Q: What does ML-r2SCAN+rVV10 give for ScY<sub>3</sub>K<sub>2</sub>Se<sub>7</sub> [#148]?
A: The formation energy is -2.06 eV per atom.

Task: estimate the ML-r2SCAN result for Hf<sub>9</sub>Nb<sub>2</sub>La [#166].
Answer: formation energy 0.10 eV per atom